Surrogate-model predictions

{"compound": "cubic RhSi (111) on top of tetragonal Bi₂O₂Te (112)", "method": "ML-r²SCAN+rVV10", "remark": "this method failed a lab check: work of separation", "ideal work of separation (W_sep) [J m-2]": 1.7}